formula  functional  remark  separation work [J/m²]
Fe(110) on KBr(001) (rock salt structure)  ML-r2SCAN+rVV10  this method failed a lab check  0.50
Hf-terminated hafnium diboride (0001) with an aluminum (001) overlayer  ML-r2SCAN+rVV10  this method failed a lab check  3.95
Pb(111) on TiO2(100) (rutile structure)  ML-r2SCAN+rVV10  this method failed a lab check  0.42
Co(0001) on HfGeO4(112) (scheelite structure)  ML-r2SCAN+rVV10  this method failed a lab check  1.91
diamond-type carbon (110) with a CuAu (101) overlayer  ML-r2SCAN+rVV10  this method failed a lab check  2.62
Cu(111) on Pt2Si(101) (ThH2 structure)  ML-r2SCAN+rVV10  this method failed a lab check  2.87
magnesium oxide (110) with a CuPd (110) overlayer  ML-r2SCAN+rVV10  this method failed a lab check  1.93
Ti-terminated Ti2AlN (0001) with a zirconium (0001) overlayer  ML-r2SCAN+rVV10  this method failed a lab check  4.19
baddeleyite-type hafnium oxide (−111) with a thallium (0001) overlayer  ML-r2SCAN+rVV10  this method failed a lab check  0.51
Ru(0001) on ReB2(11−20) (rhenium diboride structure)  ML-r2SCAN+rVV10  this method failed a lab check  5.52
lanthanum gallate (010) with a tungsten (110) overlayer  ML-r2SCAN+rVV10  this method failed a lab check  2.95
lithium phosphate (110) with a cadmium (0001) overlayer  ML-r2SCAN+rVV10  this method failed a lab check  0.34
Pd(111) on NiGe(111) (MnP structure)  ML-r2SCAN+rVV10  this method failed a lab check  3.35
Mo-terminated dimolybdenum boride (001) with a vanadium (110) overlayer  ML-r2SCAN+rVV10  this method failed a lab check  5.53
tantalum pentoxide (100) with a vanadium (110) overlayer  ML-r2SCAN+rVV10  this method failed a lab check  2.95
NiAl(110) on ZnO(10−10) (wurtzite structure)  ML-r2SCAN+rVV10  this method failed a lab check  1.67